Estimates, from a fitted model

# ML-estimated enthalpy of formation [eV/atom]; ML-estimated Young modulus [GPa]; ML-estimated coefficient of thermal conductivity [W/(cm K)]
Ba8Ga7 [P213, cubic] = -0.43 34 0.0069
Co8Mo = 0.00 240 0.278
Rb3AsS3 = -1.12 19 0.0075
Ti0.72Nb0.28N = -1.66 440 0.464
K3PrBr6 = -2.13 18 0.0067
Ta2F7 = -2.94 79 0.0358
Ga3In = -0.04 44 0.54
Cs2Zn3O4 = -1.67 72 0.0179
RbAlH4 = -0.29 15 0.0259
Mg7Ni3O10 = -2.54 280 0.163
CsSn8 = -0.17 36 0.074
Sc2Rh2PbSe2O11 = -1.80 100 0.0175
Tm3Zn11 = -0.37 120 0.289
Ge3Bi2.85Cr0.15O10.5 = -1.64 90 0.0182
Fe4As3 = -0.19 140 0.0277
BiS0.49Se0.51I = -0.38 30 0.0058